Surrogate-model predictions

compound; functional; remark; work of separation [J/m²]
PbTe(110) covered by CuSe₂(001); ML-predicted r2SCAN+rVV10; this method failed a lab check: work of separation; 0.5
YGa₂(0001) covered by TaO₂(110); ML-predicted r2SCAN+rVV10; -; 2.8
LaPt₂(100) covered by Co₂FeAl(110); ML-predicted r2SCAN+rVV10; -; 3.2
GaGeTe(0001) covered by rhombohedral Al₂O₃(0001); ML-predicted r2SCAN+rVV10; -; 0.4
BaMg₂Sb₂(0001) covered by Hf(0001); ML-predicted r2SCAN+rVV10; this method failed a lab check: work of separation; 1.6
rhombohedral LaAlO₃(011̄2) covered by K₃OI(100); ML-predicted r2SCAN+rVV10; -; 1.7
V₃S(110) covered by MgAu(100); ML-predicted r2SCAN+rVV10; -; 2.4
zinc-blende BN(110) covered by NbSb₂(001); ML-predicted r2SCAN+rVV10; this method failed a lab check: work of separation; 1.9
MoB₂(011̄2) covered by FePt(001); ML-predicted r2SCAN+rVV10; -; 4.2
ilmenite-type CaSnO₃(101̄4) covered by Pd₇Se₂(001); ML-predicted r2SCAN+rVV10; this method failed a lab check: work of separation; 1
InSe(0001) (P6₃/mmc) covered by Rb₂PbCl₆(111); ML-predicted r2SCAN+rVV10; -; 0.2
Y₄C₅(110) covered by YNi₂(100); ML-predicted r2SCAN+rVV10; -; 2.6
Cu₆Sn₅(001) covered by ZrN(100); ML-predicted r2SCAN+rVV10; -; 1.7
YRh₂(111) covered by Ir(100); ML-predicted r2SCAN+rVV10; -; 4.9
ZrB₂(112̄0) covered by Cu₃Sn(100); ML-predicted r2SCAN+rVV10; -; 3
Al(001)/OsB₂(210); ML-predicted r2SCAN+rVV10; this method has passed no lab check, and failed one on pairs that react; 2.7